# Values estimated by a neural network for real and hypothetical materials

Compound & Symmetry & Functional & Plasma frequency ω$_p$ [eV] \\
\hline
Mg$_{10}$Ir$_{19}$B$_{16}$ & I-43m, cubic & ML-DFT-r2SCAN & 1.9 \\